Machine-learning estimates for real and hypothetical materials:

Calculations on SiC2N4(110) deposited on SnO(001) with ML-r2SCAN+rVV10 (remark: this method failed a lab check) yield a work of separation of 0.19 J/m².
With ML-r2SCAN+rVV10, we obtain for Ta2Te3(20-1) deposited on RuSi(110) (remark: this method failed a lab check) a work of separation of 0.89 J/m².
Calculations on P4/mmm MnIr(110) on I-42d SiO2(100) with ML-r2SCAN+rVV10 (remark: this method failed a lab check) yield a work of separation of 2.38 J/m².
With ML-r2SCAN+rVV10, we obtain for P42/mnm MoO2(100) on P3121 Te(10-10) (remark: this method failed a lab check) a work of separation of 0.26 J/m².
With ML-r2SCAN+rVV10, we obtain for Nb5Si3(110) deposited on LaRu2(111) (remark: this method failed a lab check) a work of separation of 3.58 J/m².
Calculations on Fm-3m LaSb(100) on Pm-3m LaMg(100) with ML-r2SCAN+rVV10 (remark: this method failed a lab check) yield a work of separation of 1.30 J/m².
Calculations on Ni2Si(100) deposited on PbSe(111) with ML-r2SCAN+rVV10 (remark: this method failed a lab check) yield a work of separation of 1.49 J/m².
With ML-r2SCAN+rVV10, we obtain for Pnma YF3(010) on P21/c NdS2(010), fit 3 (remark: this method failed a lab check) a work of separation of 0.63 J/m².
Calculations on Pm-3m RuAl(110) on R-3m KDyS2(0001) with ML-r2SCAN+rVV10 (remark: this method failed a lab check) yield a work of separation of 0.39 J/m².
Calculations on CaAgAs(0001) deposited on Ca4As2O(110) with ML-r2SCAN+rVV10 (remark: this method failed a lab check) yield a work of separation of 1.55 J/m².
With ML-r2SCAN+rVV10, we obtain for Fm-3m LiI(100) on P-4m2 AlInP2(001) [zincblende (100)] (remark: this method failed a lab check) a work of separation of 0.53 J/m².
With ML-r2SCAN+rVV10, we obtain for LaMg2(111) deposited on Ag2ZnSiS4(010) (remark: this method failed a lab check) a work of separation of 1.78 J/m².